Q: What does ML-r2SCAN with HSE06 band edges give for the Y2C/Si(110) metal-semiconductor junction (remark: this method failed a lab check)?
A: The electron barrier is 0.40 eV.